Machine-learning estimates, not calculations

{"compound": "P63mc MoN(11-20) on R-3 MgPSe3(0001)", "method": "ML-r2SCAN+rVV10", "remark": "this method failed a lab check: work of separation", "work per unit area to separate the interface into two free surfaces [J/m²]": 1.28}
{"compound": "film of rhombohedral Sb(0001) on hexagonal NiSb(101̄1)", "method": "ML-r2SCAN+rVV10", "work per unit area to separate the interface into two free surfaces [J/m²]": 1.2}
{"compound": "I4/mmm MoSi2(101) on R-3m LiRhO2(10-14)", "method": "ML-r2SCAN+rVV10", "remark": "this method failed a lab check: work of separation", "work per unit area to separate the interface into two free surfaces [J/m²]": 2.64}
{"compound": "film of rhombohedral RbHoS₂(0001) on tetragonal BaS₃(001)", "method": "ML-r2SCAN+rVV10", "work per unit area to separate the interface into two free surfaces [J/m²]": 0.3}